Compound, Space group, Functional, B0 [GPa]
GeV4Se4O4, "P21/m, monoclinic", ML-r2SCAN meta-GGA, 55